Estimated by a model fitted to DFT

AgAlSe2(110) (I-42d) with a La2O2Se(01-11) (P-3m1) overlayer by ML-predicted r2SCAN+rVV10 -> ideal work of separation (W_sep) 0.68 J m⁻²
I4/mmm ZrH2(112) on Pm-3m LaZn(110) by ML-predicted r2SCAN+rVV10 -> ideal work of separation (W_sep) 1.81 J m⁻²
CaF2(111) (Fm-3m) with a FeSn(0001) (P6/mmm) overlayer by ML-predicted r2SCAN+rVV10 (remark: this method failed a lab check: work of separation) -> ideal work of separation (W_sep) 0.26 J m⁻²
Mo3B2(110) (P4/mbm) with a NbB2(10-11) (P6/mmm) overlayer by ML-predicted r2SCAN+rVV10 -> ideal work of separation (W_sep) 5.31 J m⁻²